Machine-learning estimates, not calculations

With ML-HSE06, we obtain for the Sc_Ga-Cl_i complex in wurtzite GaN in P63mc (remark: shallow levels aren't counted) a transition level above valence band (0/-1) of 2.47 eV.
With estimated HSE06, we obtain for La on Hf's site next to interstitial K in HfO2 in Pca21 (remark: shallow levels aren't counted) a transition level above valence band (+2/+1) of 0.48 eV.
Calculations on the Si monovacancy in the first coordination shell of the P_Si substitutional defect in 3C-SiC with ML-HSE06 (remark: shallow levels aren't counted) yield a transition level above valence band (+1/0) of 0.73 eV.
Calculations on a Mn interstitial next to a vanadium interstitial in rock-salt MgO with surrogate HSE06 (remark: shallow levels aren't counted) yield a transition level above valence band (0/-1) of 6.22 eV.
With estimated HSE, we obtain for a defect pair of the Co interstitial and the vanadium interstitial in diamond cubic Si (remark: shallow levels aren't counted) a (2+/1+) charge transition level above the VBM of 0.45 eV.
With ML-estimated HSE06, we obtain for Sc on Ga's site next to interstitial O in β-Ga2O3 (remark: shallow levels aren't counted) a E(+2/+1) − E_VBM of 0.55 eV.
With ML-HSE06, we obtain for the nearest-neighbour pair of a single Si atom replacing In and Cl on the P sublattice in ZB InP (remark: shallow levels aren't counted) a ε(+3/+1) − E_V of 0.6 eV.
With estimated HSE06, we obtain for the Al_Hf-N_i complex in HfZrO4 in Pc (an ordered alloy) (remark: shallow levels aren't counted) a ε(0/-1) above the valence band maximum of 2.97 eV.
Calculations on the Te_O-Zn_In pair in bixbyite In2O3 with ML-predicted HSE06 (remark: shallow levels aren't counted) yield a +5/+3 ionization level above the VBM of 1.1 eV.
With surrogate HSE06, we obtain for the nearest-neighbour configuration of Sc occupying one Si site and the Zr-on-Si substitution in alpha-quartz SiO2 (remark: shallow levels aren't counted) a ε(0/-1) above the valence band maximum of 1.9 eV.
With ML-HSE06, we obtain for the N_O substitutional defect and one Fe atom in place of a host Zr atom on neighbouring sites in monoclinic ZrO2 (remark: shallow levels aren't counted) a -2/-3 charge-state transition energy above the VBM of 3.75 eV.
With ML-HSE06, we obtain for the Al_O-La_Al complex in θ-Al2O3 (remark: shallow levels aren't counted) a ε(+3/+1) − E_V of 3.35 eV.
Calculations on the B_Ca-Si_Ca pair in fluorite CaF2 with ML-estimated HSE06 (remark: shallow levels aren't counted) yield a (+3/+1) level measured from the valence band maximum of 5.73 eV.
Calculations on a Lu atom occupying a Si site next to interstitial Cr in zinc-blende SiGe (an ordered alloy) with estimated HSE06 (remark: shallow levels aren't counted) yield a position of the 0/-1 level above the VBM of 1.08 eV.
Calculations on the first-neighbour pair formed by In at a site normally held by Al and Lu on the Al sublattice in wurtzite AlN in P63mc with ML-predicted HSE06 (remark: shallow levels aren't counted) yield a ε(+1/0) − E_V of 0.06 eV.
Calculations on a complex of substitutional Ge on the Si sublattice and a K atom at an interstitial site in β-Si3N4 with ML-estimated HSE06 (remark: shallow levels aren't counted) yield a transition level above valence band (-1/-3) of 5.77 eV.